ML-DFT (r2SCAN) gives Zr2Ni on InAs(110) an interfacial energy of -0.5 J/m².
ML-DFT (r2SCAN) predicts that the AlSb(110)–CoAs interface has an interfacial energy of 0.8 J/m².
ML-DFT (r2SCAN) predicts that Ir2P on AlGaN2(0001) has an interfacial energy of 1.4 J/m².
ML-DFT (r2SCAN) predicts that the GaN(10-10)–RuAl interface has an interfacial energy of 1.9 J/m².